Estimates, from a fitted model

For each compound: ML-estimated melting temperature [kelvins]; ML-estimated Debye temperature θ_D [K]; ML-estimated modulus of rigidity [GPa]; ML-estimated formation enthalpy per atom [eV/atom]
Sn9Ir8Ho26 | 1695 207 38 -0.84
BaGeBr6 | 680 149 9 -1.41
GdMo2 | 1891 259 46 0.01
KB15 | 2163 1111 140 -0.12
Be6PrCs3F18 | 878 268 15 -3.59
NdLaCl4 | 1118 210 15 -2.45
BiS4F19 | 293 172 5.7 -1.82
F4Se | 250 184 7.0 -1.68